# Neural-network predictions for materials that may not exist (not simulated directly)

monoclinic Cd2Si2NP3 (C2) / ML-r²SCAN / mean linear thermal expansion at 300 K: 5 ppm/K
orthorhombic FeNi4As (Pmmn) / ML-r2SCAN, quasi-harmonic to first order / mean linear thermal expansion at 300 K by r2SCAN: 14 10⁻⁶/K
tetragonal Ni2IrSb (P4/mmm) / ML-r2SCAN, quasi-harmonic to first order / mean linear thermal expansion at 300 K by r2SCAN: 12 10⁻⁶/K
rhombohedral CoPdGe4 (R-3m) / ML-r²SCAN / mean linear thermal expansion at 300 K: 13 ppm/K
trigonal NaAlB5 (P3m1) / ML-r²SCAN / mean linear thermal expansion at 300 K: 9 ppm/K
ZrMo2O6 (P21/c) / ML-r²SCAN / mean linear thermal expansion at 300 K: 5 ppm/K
orthorhombic La3GaO6 (Cmc21) / ML-r2SCAN, quasi-harmonic to first order / mean linear thermal expansion at 300 K by r2SCAN: 9 10⁻⁶/K
cubic CaZn3Ni (Pm-3m) / ML-r²SCAN / mean linear thermal expansion at 300 K: 16 ppm/K